Estimated by a model fitted to DFT

polar orthorhombic HfO2, mobile interstitial Cr with charge +2 / ML-predicted HSE06 / migration barrier: 2.77 eV